## BaSr₄Te₃Cl₃F in Pnma
ML-r²SCAN+rVV10 results
specific heat capacity at constant volume cV (T = 298 K): 0.290 J g⁻¹ K⁻¹

## Y₂TeSeCl₂ in P1̄
ML-r²SCAN+rVV10 results
specific heat capacity at constant volume cV (T = 298 K): 0.313 J g⁻¹ K⁻¹

## Ba₂AlIrO₆ in Fm3̄m
ML-r2SCAN results
specific heat capacity at constant volume cV (T = 298 K): 0.341 J g⁻¹ K⁻¹

## Ag2CuSbS4 in P4/mnc
ML-r²SCAN+rVV10 results
specific heat capacity at constant volume cV (T = 298 K): 0.352 J g⁻¹ K⁻¹

## Tb3Co3B12Sb4P2 in P21/c
ML-r2SCAN results
specific heat capacity at constant volume cV (T = 298 K): 0.323 J g⁻¹ K⁻¹

## CaRu2Al2B in P4/mmm
ML-r2SCAN results
specific heat capacity at constant volume cV (T = 298 K): 0.417 J g⁻¹ K⁻¹

## K₃Ta₃O₆(BO₃)₂ in P1̄
ML-r2SCAN results
specific heat capacity at constant volume cV (T = 298 K): 0.413 J g⁻¹ K⁻¹

## SrCdF₄ in Cmc2₁
ML-r²SCAN+U results
specific heat capacity at constant volume cV (T = 298 K): 0.496 J g⁻¹ K⁻¹

## Y₃VSb₂ in P6₃/mmc
ML-r2SCAN results
specific heat capacity at constant volume cV (T = 298 K): 0.256 J g⁻¹ K⁻¹

## Ac₂₄HfTiO₄₀ in P1
ML-r2SCAN results
specific heat capacity at constant volume cV (T = 298 K): 0.233 J g⁻¹ K⁻¹

## Na2MnGeF6 in I4mm
ML-r²SCAN+U results
specific heat capacity at constant volume cV (T = 298 K): 0.764 J g⁻¹ K⁻¹

## MgHgV(CuO₄)₂La₂ in P1̄
ML-r²SCAN+U results
specific heat capacity at constant volume cV (T = 298 K): 0.377 J g⁻¹ K⁻¹

## Zn2Fe2GeTe2O5 in C2/m
ML-r2SCAN results
specific heat capacity at constant volume cV (T = 298 K): 0.386 J g⁻¹ K⁻¹

## Cr2Sb in P-31m
ML-r2SCAN results
specific heat capacity at constant volume cV (T = 298 K): 0.317 J g⁻¹ K⁻¹

## Sr₃Hg₃GeB₄Se₁₀ in P2₁/c
ML-r2SCAN results
specific heat capacity at constant volume cV (T = 298 K): 0.260 J g⁻¹ K⁻¹

## Al2SiS in I-42d
ML-r2SCAN results
specific heat capacity at constant volume cV (T = 298 K): 0.739 J g⁻¹ K⁻¹

## Sc₂Cd₃Ag₆Sn₃Te₈Se₇ in P2₁
ML-r²SCAN+rVV10 results
specific heat capacity at constant volume cV (T = 298 K): 0.233 J g⁻¹ K⁻¹

## Mg2Sc4In3Ni6 in Imm2
ML-r2SCAN results
specific heat capacity at constant volume cV (T = 298 K): 0.379 J g⁻¹ K⁻¹

## Mg₂Al₃CoO₈ in R3̄m
ML-r²SCAN+U results
specific heat capacity at constant volume cV (T = 298 K): 0.732 J g⁻¹ K⁻¹

## Fe₃Mn₇O₁₃Cl in R3c
ML-r²SCAN+U results
specific heat capacity at constant volume cV (T = 298 K): 0.592 J g⁻¹ K⁻¹

## MgCoO₃ in P1̄
ML-r²SCAN+U results
specific heat capacity at constant volume cV (T = 298 K): 0.661 J g⁻¹ K⁻¹

## GdGaSi2O7 in P21/c
ML-r2SCAN results
specific heat capacity at constant volume cV (T = 298 K): 0.466 J g⁻¹ K⁻¹

## YMg₂ in P6₃/mmc
ML-r2SCAN results
specific heat capacity at constant volume cV (T = 298 K): 0.521 J g⁻¹ K⁻¹

## Co₆SnGe₂ in Pnma
ML-r2SCAN results
specific heat capacity at constant volume cV (T = 298 K): 0.337 J g⁻¹ K⁻¹